Surrogate-model predictions

Task: estimate the ML-r²SCAN+rVV10 result for I4/mcm W2B(101) on Ia-3 Gd2O3(110) (remark: this method failed a lab check: work of separation).
Answer: ideal work of separation 2.75 J m⁻²

Task: estimate the ML-r²SCAN+rVV10 result for Fm-3m BaF2(110) on F-43m ScPtSb(110).
Answer: ideal work of separation 1.1 J m⁻²